Estimates only: a machine-learned model predicted what each named method would give, and no value below is a calculation or measurement. Some random noise has been added.

Evaluating the binding energy (neutral pair from neutral constituents, positive if bound) for the (Li_i–Pt_i) defect complex in carbon (Fd-3m) with surrogate DFT-HSE06 gives about 3.2 eV.
For the E_bind (positive means attraction) for neutral defects of F on O's site next to interstitial Cl in rutile GeO2 (P42/mnm), surrogate DFT-HSE06 yields 2.5 eV.
We consider a complex of a P-for-O substitution and interstitial Ta (P_{O}–Ta_{i}) in tetragonal TiSrO3 (No. 140), for which the surrogate DFT-HSE06 binding energy (neutral defects, energy cost of separating the pair) is 4.30 eV.
Surrogate DFT-HSE06 predicts the binding energy of the complex for neutral pair from neutral constituents (energy released on pairing) for nickel replacing beryllium adjacent to selenium replacing oxygen in wurtzite BeO (P63mc, no. 186) to be about 2.1 eV.
The short answer is that the surrogate DFT-HSE06 E_b for neutral defects (isolated defects minus complex) for a complex of a Sc substitutional on W and interstitial O in 2H-WSe2 (P63/mmc) is 1.3 eV.
The entry for the vacancy-Sn pair (V_Al–Sn_Al) in rhombohedral lanthanum aluminate records the surrogate DFT-HSE06 binding energy (positive if they attract) (between neutral defects) as 4.2 eV.
Q: What is the surrogate DFT-HSE06 E_bind for neutral defects (positive means attraction) for the (As_O + Na_Sr) complex in tetragonal O3SrTi (I4/mcm, #140)? A: about 1.91 eV.
